README: all listed values are machine-learned estimates of what the stated method would give and should not be cited as calculations or measurements. Some random noise has been added.

The ML-predicted HSE06 number for the binding energy (energy released when two neutral defects form a neutral pair) of an interstitial vanadium atom and B at an interstitial site on neighbouring sites in Si (Fd-3m) is about 1.9 eV.
For the neutral-pair binding energy for the O_i defect directly beside substitutional Sb on the O site in bixbyite In2O3, the ML-predicted HSE06 value is about 1.9 eV.
The short answer is that the ML-predicted HSE06 pairing energy (isolated neutral defects minus neutral pair, positive if bound) for N occupying one Si site and the Al_i defect on neighbouring sites in silicon is 3.33 eV.
For a single Ba atom replacing Si paired with the Cd_Si substitutional defect at nearest-neighbour distance in SiGe, the ML-predicted HSE06 pair binding energy (neutral charge states, negative if unbound) is 0.9 eV.
